crystal	space group	case	theory	remark	result
cubic antiperovskite Li3SeF	-	-	ML-DFT-r2SCAN	-	εs 16
IrO2(110)/ML ZrS3	-	-	ML-r2SCAN+rVV10 with HSE06 band edges	this method failed a lab check	electron Schottky barrier 0.8 eV
NaErSe2	R3m	evaluated at temperature T = 300 K	ML-DFT-r2SCAN	-	lattice thermal conductivity κl in the absence of isotopic disorder 3.1 W/(m·K)
KBrF4	I4/mcm	-	ML-DFT-r2SCAN	-	modulus of rigidity 10 GPa
CaZn3O4	Cm	Na-on-Ca substitution	ML-r2SCAN with HSE06 band edges	further charges may be stable	ε(0/−) − Ev 1.3 eV
cubic LaPd3(100)/cubic SrTe(100) contact	-	-	ML-r2SCAN+rVV10 with HSE06 band edges	this method failed a lab check	electron Schottky barrier 0.9 eV
Sr0.6Si0.34Ta0.06O1.149N0.187 glass	-	-	ML-DFT-r2SCAN	a learned potential made the glass	predicted gap with tail states 3.2 eV
BiZr on a-HfO2	-	-	ML-DFT-r2SCAN	a learned potential made the glass; this method failed a lab check	effective metal work function 3.6 eV
Sn2AsS	P-6m2	-	ML-DFT-HSE06	-	predicted Eg 0.0 eV
VSi2O6	C2/c	-	ML-r2SCAN+U	-	predicted Eg 1.2 eV
KSmO2	R-3m	(0001) surface, from the bulk band edges	ML-r2SCAN+rVV10	4f levels left out	ionization energy 2.0 eV
La2Cd2CoPd3O12	I-4	(101) facet, from the bulk band edges	ML-DFT-r2SCAN	-	ionization energy 5.1 eV
Si0.68Al0.24Y0.08O0.736N0.736 glass	-	-	ML-r2SCAN+rVV10	a learned potential made the glass	ΔEf -2.1 eV per atom
orthorhombic YF3(010)/monoclinic In6S7(100) interface, fit 2	-	-	ML-r2SCAN+rVV10 with HSE06 band edges	-	Ev(film) - Ev(substrate) -5.7 eV
Sr2Sc2V2In3Bi2	I4/mmm	-	ML-r2SCAN+rVV10	-	ωp 2.0 eV
crystalline Tc3Mo on a-ZrO2	-	-	ML-DFT-r2SCAN	a learned potential made the glass; this method failed a lab check	effective metal work function 4.2 eV